Estimated by a model fitted to DFT

quartz (SiO2) in #154, phosphorus-lithium pair (P_O–Li_i) by ML-estimated hybrid DFT (HSE06) (remark: shallow levels aren't counted) -> (+3/+2) CTL below the CBM 7.3 eV
wurtzite GaN in #186, manganese-sodium pair (Mn_i–Na_i) by surrogate hybrid DFT (HSE06) (remark: shallow levels aren't counted) -> (+3/+2) CTL below the CBM 2.1 eV
Hf1 O4 Zr1 in #7, germanium-oxygen pair (Ge_Zr–O_i), an ordered alloy by ML-hybrid DFT (HSE06) (remark: shallow levels aren't counted) -> (-2/-4) CTL below the CBM 1.25 eV
monoclinic HfO2, iron-silicon pair (Fe_Hf–Si_Hf) by ML-estimated hybrid DFT (HSE06) (remark: shallow levels aren't counted) -> (-2/-3) CTL below the CBM 0.54 eV